At the ML-r2SCAN level, Ga6NiFe5 (Immm) shows an Im ε_inter at ħω = 0.5 eV of 52.

According to ML-r2SCAN, cubic Zr₂TcIn (Fm-3m, cubic) has an Im ε_inter at ħω = 0.5 eV of 51.

According to ML-r2SCAN, trigonal LaRuAg₂In₂ (P-3m1, trigonal) has an Im ε_inter at ħω = 0.5 eV of 55.

According to ML-r2SCAN, hexagonal Al₃IrIn₃Sn₂ (P-62m, hexagonal) has an Im ε_inter at ħω = 0.5 eV of 31.8.

At the ML-r2SCAN level, Ba2InO4 (I4/mmm) shows an Im ε_inter at ħω = 0.5 eV of 9.0.

At the ML-r²SCAN+rVV10 level, monoclinic GaZr₂Te₄ (P2/m, monoclinic) shows an Im ε_inter at ħω = 0.5 eV of 4.7.

At the ML-r2SCAN level, YbZr (Pnma) shows an Im ε_inter at ħω = 0.5 eV of 71.

At the ML-r2SCAN level, orthorhombic Ta₁₅Mo (Cmmm, orthorhombic) shows an Im ε_inter at ħω = 0.5 eV of 49.

According to ML-r2SCAN, Y3PdAu2 (P4/mmm) has an Im ε_inter at ħω = 0.5 eV of 63.

At the ML-r2SCAN level, trigonal Y₃InHfRh (P-3m1, trigonal) shows an Im ε_inter at ħω = 0.5 eV of 65.

According to ML-r2SCAN, trigonal YMgZrFe₅ (P3m1, trigonal) has an Im ε_inter at ħω = 0.5 eV of 71.

At the ML-r2SCAN level, LaPt8Al4 (I4/mmm) shows an Im ε_inter at ħω = 0.5 eV of 65.

At the ML-r2SCAN level, tetragonal VMo₉ (P4/mmm, tetragonal) shows an Im ε_inter at ħω = 0.5 eV of 31.6.

At the ML-r2SCAN level, La3Au2Zn (P4/mmm) shows an Im ε_inter at ħω = 0.5 eV of 52.

According to ML-r²SCAN+rVV10, orthorhombic CdNi₅Sn₂Te₆S₂ (Cmme, orthorhombic) has an Im ε_inter at ħω = 0.5 eV of 35.4.

At the ML-r2SCAN level, orthorhombic CrHf₂B₄ (Immm, orthorhombic) shows an Im ε_inter at ħω = 0.5 eV of 41.9.

At the ML-r2SCAN level, tetragonal W₄Pt₅Cu (P4/mmm, tetragonal) shows an Im ε_inter at ħω = 0.5 eV of 71.

According to ML-r2SCAN, tetragonal BaY₂ (I4/mmm, tetragonal) has an Im ε_inter at ħω = 0.5 eV of 42.9.

At the ML-r²SCAN+rVV10 level, La28AgTe16P7Pt7 (P2/m) shows an Im ε_inter at ħω = 0.5 eV of 40.8.

According to ML-r2SCAN, tetragonal MnPd₄SiB₂ (I4/mcm, tetragonal) has an Im ε_inter at ħω = 0.5 eV of 44.9.

At the ML-r2SCAN level, monoclinic ScIn₃ (C2/m, monoclinic) shows an Im ε_inter at ħω = 0.5 eV of 80.

According to ML-r2SCAN, tetragonal Sr₃In₂Zn (P4/mmm, tetragonal) has an Im ε_inter at ħω = 0.5 eV of 35.6.

According to ML-r2SCAN, orthorhombic NbPdSc₂ (Pmmn, orthorhombic) has an Im ε_inter at ħω = 0.5 eV of 62.

According to ML-r2SCAN, monoclinic YCo₃Pd₃Au₂ (Pc, monoclinic) has an Im ε_inter at ħω = 0.5 eV of 71.

According to ML-r2SCAN, cubic Sc₃Os₂Al (Fd-3m, cubic) has an Im ε_inter at ħω = 0.5 eV of 69.

According to ML-r2SCAN, tetragonal Mo₁₂AlGe₃ (I-4c2, tetragonal) has an Im ε_inter at ħω = 0.5 eV of 70.

According to ML-r2SCAN, Y3Ag2 (Cmce) has an Im ε_inter at ħω = 0.5 eV of 73.

At the ML-r2SCAN level, tetragonal V₅ZnCo₂ (I4/mcm, tetragonal) shows an Im ε_inter at ħω = 0.5 eV of 93.

According to ML-r2SCAN, tetragonal NiAs₂Zn (P4mm, tetragonal) has an Im ε_inter at ħω = 0.5 eV of 49.

According to ML-r2SCAN, Ba2LaAg (P4mm) has an Im ε_inter at ħω = 0.5 eV of 46.

According to ML-r2SCAN, orthorhombic LiAl₃Zn₃ (Cmmm, orthorhombic) has an Im ε_inter at ħω = 0.5 eV of 114.

At the ML-r2SCAN level, tetragonal Ba₂LuO₃(O₂) (P4/mmm, tetragonal) shows an Im ε_inter at ħω = 0.5 eV of 9.4.